Surrogate-model predictions

estimated r2SCAN+rVV10 predicts that Pnma CaSnO3(010) on Fm-3m CaF2(110) has an interface separation energy of 1.2 J m⁻².
estimated r2SCAN+rVV10 predicts that KZnF₃(100)/UO₃(100) has an interface separation energy of 1 J m⁻².
estimated r2SCAN+rVV10 predicts that V₃S(100)/CoAl(110) has an interface separation energy of 3.5 J m⁻².
estimated r2SCAN+rVV10 gives Zr(10-10)/Ag₂BaGeS₄(100) (remark: this method failed a lab check: work of separation) an interface separation energy of 2.4 J m⁻².
estimated r2SCAN+rVV10 predicts that Ru₅Si₃(100)/NaHoS₂(10-14) (remark: this method failed a lab check: work of separation) has an interface separation energy of 1.5 J m⁻².
estimated r2SCAN+rVV10 gives Cmcm SrSn(010) on P63/mmc BaAgP(0001) (remark: this method failed a lab check: work of separation) an interface separation energy of 0.5 J m⁻².
estimated r2SCAN+rVV10 predicts that Fm-3m Al(100) on Pm-3n V3Sn(100) has an interface separation energy of 3 J m⁻².
estimated r2SCAN+rVV10 gives the Rh(111)/Mo-terminated SrMoO₃(001) interface (remark: this method has passed no lab check, and failed one on pairs that react) a work of interfacial separation per unit area of 2.8 J m⁻².
estimated r2SCAN+rVV10 predicts that Mg(10-10)/Ta₃AlC₂(0001) has an interface separation energy of 3.3 J m⁻².
estimated r2SCAN+rVV10 predicts that Im-3m Mo(100) on P4/mbm KAlF4(001) (remark: this method failed a lab check: work of separation) has an interface separation energy of 0.1 J m⁻².
estimated r2SCAN+rVV10 gives Au(111) on Al-ended Ti2AlC(0001) (211 MAX structure) (remark: this method has passed no lab check, and failed one on pairs that react) a work of interfacial separation per unit area of 3 J m⁻².
estimated r2SCAN+rVV10 gives AgAlSe₂(101)/MgSiAs₂(101) an interface separation energy of 1 J m⁻².